Within ML-r2SCAN meta-GGA, a (134̄1) slab of Mn₂ZnC (manganese zinc carbide) (space group R3m) is found to have a vacuum work function of 4.26 eV.
A (001) slab of intermetallic MgIn₂ (space group P4/nmm) was studied in ML-r²SCAN+rVV10, where its vacuum work function equals 4.07 eV.